# ML estimates for possibly hypothetical materials (not calculations)

ML-r2SCAN+U and HSE06 run on CrMoO₃ (P2₁/c) finished: ε(0) = 13
ML-DD-RSH-CAM run on ZnAl2P2S (Cm), interstitial H (remark: further charges may be stable) finished: (+/0) level relative to the valence band maximum = 1.8 eV